Rough figures, taken from calculations and perturbed at random

Calculations on a complex of a S atom occupying an O site and Sn at a Hf site in m-HfO2 with approximate HSE06 (remark: a level of S_O–Sn_Hf may be missing) yield a transition level below conduction band (+4/+2) of 4.63 eV.